Estimates, from a fitted model

Columns: ML-estimated Young modulus [GPa]; ML-estimated Debye temperature Θ_D [K]; ML-estimated thermal conductivity [W/(m K)]; ML-estimated highest Γ-point phonon frequency [cm⁻¹]
Nd₃Y₂In₆ 71 210 11 161
La₃Al₅ 94 320 12 302
monoclinic SrAl₄Se₇ (Pc) 50 240 0.8 417
Ge₀.₆Sn₀.₄O 73 340 3.6 590
Nb₂Cu 170 340 28 266
tetragonal Fe₃.₆₁Sn₀.₃₉N₀.₈₆ (I4/mcm) 175 350 7.2 589
CrPdAu 141 250 29 218
Gd₀.₃La₀.₇In 63 180 11 147
Ti0.72In0.28 127 340 4.9 275
O2SiS (P63/mmc) 43.4 350 7.1 1081
TaAsIn₂O₈ 160 420 4.9 915
orthorhombic Re₂Te₇ (Pbca) 46.7 150 2.4 216
Co3Ge 182 390 25 275
Zr0.48Nb0.52C 467 740 35 643
Be0.75Zn0.25 248 840 110 633
K₂ZnSi 25.2 230 1.8 341
Ta₀.₁₉Nb₀.₈₁C 483 730 50 620
CaCrPHO₅ 124 540 2.5 2049
Sn5Pd6 111 240 18 208
SiC₁.₀₁₇B₀.₀₁₃₅Mn₀.₀₀₁₅ 421 1100 180 894
Ta0.54Al0.0864Fe0.37Ge0.0036 (R-3m) 259 340 12 363
Ni₄Sb₂.₀₆Sn₉.₉₄ 101 240 34 209
C3MoNiPt 251 450 16 979
orthorhombic K₄Sb₂S₅ (Pnma) 20.9 180 1.0 355